Output of a DFT surrogate for materials that may not exist (not calculations)

[ML-DFT-r2SCAN] Au2PTi6 (space group #189): intraband plasma frequency = 2.40 eV
[ML-r²SCAN+U] Al2Co7HfO18Pb2 (space group #123): intraband plasma frequency = 1.23 eV
[ML-DFT-r2SCAN] Co2CdGe2 (space group Pmma): intraband plasma frequency = 3.59 eV
[ML-DFT-r2SCAN] AlCuLaZn2 (space group #139): intraband plasma frequency = 5.21 eV
[ML-DFT-r2SCAN] La2PtSi3 (space group #191): intraband plasma frequency = 2.99 eV
[ML-DFT-r2SCAN] Ag5CoGaIr (space group #20): intraband plasma frequency = 3.61 eV
[ML-DFT-r2SCAN] CoFeTi2 (space group #166): intraband plasma frequency = 4.42 eV
[ML-r²SCAN+rVV10] BiSe6Sn3 (space group #11): intraband plasma frequency = 1.50 eV
[ML-DFT-r2SCAN] BCo6GaZn (space group #225): intraband plasma frequency = 3.66 eV
[ML-DFT-r2SCAN] Fe3Te4 (space group #160): intraband plasma frequency = 1.95 eV
[ML-DFT-r2SCAN] Ba3Fe2O13PdRu (space group #6): intraband plasma frequency = 0.69 eV
[ML-DFT-r2SCAN] AlIr3La2 (space group #166): intraband plasma frequency = 3.77 eV